monoclinic BaZnSbTe4 (#5)
functional: ML-r²SCAN+rVV10
shear modulus: 11 GPa

trigonal LiSn2F9 (#165)
functional: ML-r2SCAN
shear modulus: 26 GPa

monoclinic Mg4BeSi3Ag12S17 (#4)
functional: ML-r2SCAN
shear modulus: 18 GPa

triclinic Mg3ScZn18Ir2 (#2)
functional: ML-r2SCAN
shear modulus: 43 GPa

tetragonal Ba3Mg3Al19Fe2 (#119)
functional: ML-r2SCAN
shear modulus: 43 GPa

monoclinic Hf2ZrSb2Fe2Os5Ir3Al5 (#5)
functional: ML-r2SCAN
shear modulus: 120 GPa

triclinic CrV(PO4)2 (#1)
functional: ML-r²SCAN+U
shear modulus: 68 GPa

orthorhombic Co2InAlO6 (#19)
functional: ML-r²SCAN+U
shear modulus: 117 GPa

monoclinic CdMgP4 (#7)
functional: ML-r2SCAN
shear modulus: 27 GPa

triclinic PbZr15O32 (#1)
functional: ML-r2SCAN
shear modulus: 86 GPa

hexagonal OCuAl2 (#194)
functional: ML-r2SCAN
shear modulus: 68 GPa

tetragonal Th4AgHg (#97)
functional: ML-r²SCAN+rVV10
shear modulus: 26 GPa